Surrogate-model predictions

rutile SnO2, V_O defect directly beside As on the O sublattice / estimated HSE06 (remark: shallow levels aren't counted) / +7/+5 thermodynamic level (from VBM): 0.34 eV
zinc-blende GaP, F occupying one P site and the Al-on-Ga substitution on neighbouring sites / ML-estimated HSE06 (remark: shallow levels aren't counted) / E_C − ε(+1/0): 1.24 eV
α-quartz SiO2, nearest-neighbor pair of a scandium atom occupying a silicon site and carbon on the silicon site / estimated HSE06 (remark: shallow levels aren't counted) / thermodynamic charge transition level (0/-1) from the valence band: 2.13 eV
Hf0.5Zr0.5O2 in hafnia's polar orthorhombic form, with Hf and Zr in alternate (001) planes, complex of sodium replacing a zirconium atom and strontium on the hafnium site / surrogate HSE06 / binding energy (positive if they attract) (Fermi level at mid-gap): -0.74 eV
HfO2 (space group Pca21), Lu on Hf's site next to interstitial O / ML-estimated HSE06 / binding energy (positive if they attract) (Lu_Hf(0) + O_i(+2) → Lu_Hf–O_i(+2)): 0.67 eV
4H-SiC, complex of the Bi_C substitutional defect and a single Bi atom replacing Si at nearest-neighbour separation / surrogate HSE06 / defect-pair binding energy for Bi_C(0) + Bi_Si(-1) → Bi_C–Bi_Si(-1): 0.67 eV
zinc-blende ZnSe, vacancy-mediated Fe_Zn (V_Zn partner) in charge state -2 / estimated r2SCAN / migration barrier: 1.34 eV
wurtzite GaN, Be_i-Ni_i pair / ML-estimated HSE06 / pair binding energy (Be_i(+2) + Ni_i(0) → Be_i–Ni_i(+2)): 0.27 eV
Ag (space group Fm-3m), Mg_Ag bound to a nearest-neighbour Ag vacancy, fcc / ML-estimated r2SCAN / energy barrier for diffusion (excluding formation): 0.58 eV
zinc-blende GaAs, nearest-neighbor pair of substitutional Mo on the Ga sublattice and a Ba atom occupying a Ga site / surrogate HSE06 / binding energy for all-neutral constituents: 0.89 eV
bixbyite Y2O3, Li at a site normally held by Y adjacent to a vacant O site / ML-predicted HSE06 (remark: shallow levels aren't counted) / -1/-2 ionization level above the VBM: 5.08 eV
zinc-blende ZnTe, complex of C at a Te site and substitutional Ga on the Zn sublattice / ML-estimated HSE06 / E_B (neutral): 2.57 eV
α-Al2O3, single In atom replacing Al adjacent to the C interstitial / ML-HSE06 / binding energy (positive if they attract) (In_Al(0) + C_i(-1) → In_Al–C_i(-1)): 0.5 eV
beta-Si3N4, C-on-Si substitution adjacent to substitutional Sn on the Si site / estimated HSE06 (remark: shallow levels aren't counted) / CBM-referenced depth of ε(+1/0): 5.18 eV
monoclinic ZrO2 (space group P21/c), phosphorus at a zirconium site next to a scandium atom occupying a zirconium site / estimated HSE06 (remark: shallow levels aren't counted) / transition level above valence band (-2/-4): 5.07 eV
c-BN, nearest-neighbor pair of a K_i interstitial and Fe on the B site / ML-predicted HSE06 / fixed-charge binding energy (q = -1): 1.54 eV
zinc-blende InP (space group F-43m), F substituting for P adjacent to substitutional Ga on the P site / ML-estimated HSE06 (remark: shallow levels aren't counted) / position of the +3/+2 level above the VBM: 0.01 eV
fcc Cu, Cu-site As with an adjacent Cu vacancy / ML-estimated r2SCAN / migration barrier: 0.84 eV
wurtzite AlN (space group P63mc), O-on-N substitution as a nearest neighbour of one P atom in place of a host N atom / ML-HSE06 / binding energy (positive if they attract) (between neutral defects): 0.44 eV
β-Ga2O3, As on O's site next to Hf on Ga's site / surrogate HSE06 (remark: shallow levels aren't counted) / +2/+1 thermodynamic level below the CBM: 2.09 eV
orthorhombic YF3, As_i with charge +5 / ML-predicted r2SCAN / migration enthalpy: 2.33 eV
InGaZnO4 (space group P2/m), Sn_In-Ti_Zn complex, an ordered alloy / ML-estimated HSE06 / binding energy (positive if they attract) (Fermi level at the valence band's top): -0.57 eV
zinc-blende SiGe, substitutional Be on the Ge site with an interstitial Na atom as its nearest neighbour, an ordered alloy / ML-HSE06 / fixed-charge binding energy (q = -1): 0.81 eV
anatase TiO2 (space group I41/amd), nearest-neighbour pair of the Ag_Ti substitutional defect and an extra Cl atom between lattice sites / ML-predicted HSE06 / binding energy for all-neutral constituents: 2.34 eV
wurtzite beryllium monoxide (space group P6<sub>3</sub>mc), iron at the beryllium position adjacent to the vanadium interstitial / surrogate HSE06 (remark: shallow levels aren't counted) / charge-state transition level (+1/0) referenced to the VBM: 6.25 eV
ceria (CeO2), W at a site normally held by Ce and a single O vacancy side by side / surrogate HSE06 / fixed-charge binding energy (q = 0): 0.6 eV
CdTe, diffusing Cr interstitials, q = 0, zinc-blende / estimated r2SCAN / rate-limiting migration barrier: 0.51 eV
cubic CaF2, W on Ca's site next to interstitial K / ML-HSE06 (remark: shallow levels aren't counted) / +1/0 level relative to the VBM: 7.5 eV
rhombohedral LaAlO3, Be_La substitution paired with a P_O substitution / surrogate HSE06 / complex binding energy for total charge -2: 1.05 eV
zinc-blende AlAs, interstitially diffusing Zr in the +1 charge state / ML-predicted r2SCAN / migration enthalpy: 2.17 eV
silicon, Cu_i-N_i complex / ML-predicted HSE06 (remark: shallow levels aren't counted) / ε(+2/+1) − E_V: 0.01 eV
Si2N2O (space group Cmc21), K interstitial paired with substitutional Al on the Si site at nearest-neighbour distance / estimated HSE06 / energy gain upon Al_Si(-1) + K_i(-1) → Al_Si–K_i(-2): -0.19 eV